# Machine-learning estimates for materials that may not exist (not first-principles results)

amorphous Pb54Hf46 oxide | ML-r2SCAN with HSE06's shift (remark: a learned potential made the glass; this method failed a lab check) | real part of the refractive index at 633 nm: 2.27
BaO–SiO2 glass (61 mol% BaO, 39 mol% SiO2) | ML-r2SCAN with HSE06's shift (remark: a learned potential made the glass; this method failed a lab check) | real part of the refractive index at 633 nm: 1.75
La0.39Sc0.34Hf0.27O0.61N0.69 glass | ML-r2SCAN with HSE06's shift (remark: a learned potential made the glass; this method failed a lab check) | real part of the refractive index at 633 nm: 2.46
amorphous B84Nb16 oxide | ML-r2SCAN with HSE06's shift (remark: a learned potential made the glass; this method failed a lab check) | real part of the refractive index at 633 nm: 1.63
amorphous Al75Zr25 oxynitride with 41% N | ML-r2SCAN with HSE06's shift (remark: a learned potential made the glass; this method failed a lab check) | real part of the refractive index at 633 nm: 2.06
In2O3–ZnO–ZrO2 glass (39.9 mol% In2O3, 47.6 mol% ZnO, 12.6 mol% ZrO2) | ML-r2SCAN with HSE06's shift (remark: a learned potential made the glass; this method failed a lab check) | real part of the refractive index at 633 nm: 2.13
In2O3-Al2O3-MgO glass (molar ratio 73.1:12:14.8) | ML-r2SCAN with HSE06's shift (remark: a learned potential made the glass; this method failed a lab check) | real part of the refractive index at 633 nm: 2.05
Ta2O5–BaO glass (39.9 mol% Ta2O5, 60.1 mol% BaO) | ML-r2SCAN with HSE06's shift (remark: a learned potential made the glass; this method failed a lab check) | real part of the refractive index at 633 nm: 1.91